The (11-20) surface of PrHfAsP (R3m) was studied in ML-RPBE, where its adsorption energy of N by RPBE equals -0.37 eV.
Within an ML model of the study of adsorption in HSE06 (starting from r2SCAN+rVV10's structures), PdHf3Sb7(012) (Pmm2) is found to have an adsorption energy of H by HSE06 of -0.29 eV.